Compound, Space group, Functional, Elastic constant (C11) [GPa]
orthorhombic Ga2Al2GeSb2Te, P222, ML-r2SCAN+rVV10, 96
monoclinic ordered CuW0.5Mo0.5O3, P21/c, ML-r2SCAN+U, 306
SbAg3, Pm-3m, ML-DFT-r2SCAN, 109
rhombohedral Ca3Au3Si, R3, ML-DFT-r2SCAN, 84
tetragonal Al20V2CuAg4, P-42m, ML-DFT-r2SCAN, 173
triclinic ScVSe3S, P-1, ML-r2SCAN+rVV10, 63
tetragonal Zr2Pt2GaBi, I-42d, ML-DFT-r2SCAN, 201
TaNb2Mg, P4/mmm, ML-DFT-r2SCAN, 196
monoclinic MgTeO4, C2/m, ML-DFT-r2SCAN, 167
cubic Ti6PdAs, Pm-3, ML-DFT-r2SCAN, 245
orthorhombic Cu3SF2, Imm2, ML-DFT-r2SCAN, 106
orthorhombic VCrNiAu, Pmmm, ML-DFT-r2SCAN, 211
Li2Ti2GaPd3, P4/nmm, ML-DFT-r2SCAN, 160
tetragonal Sc4SiN4, I4/m, ML-DFT-r2SCAN, 336
orthorhombic Ca4Zr9Sc3Cu16, Pmc21, ML-DFT-r2SCAN, 138
rhombohedral Ag5Sn, R32, ML-DFT-r2SCAN, 127
rhombohedral Sr4MgIn2, R-3m, ML-DFT-r2SCAN, 42
rhombohedral Sc5P2Te4, R-3m, ML-r2SCAN+rVV10, 121
orthorhombic Sc6Mg5Ag, Cmmm, ML-DFT-r2SCAN, 123
LiNbSiO5, C2/c, ML-DFT-r2SCAN, 212
Cs4UO2(CO3)3, C2/c, ML-DFT-r2SCAN, 39
trigonal SrRuSn, P3m1, ML-DFT-r2SCAN, 116
rhombohedral Ge2Zn17, R-3m, ML-DFT-r2SCAN, 136
orthorhombic Fe4Rh7As6, Pnna, ML-DFT-r2SCAN, 248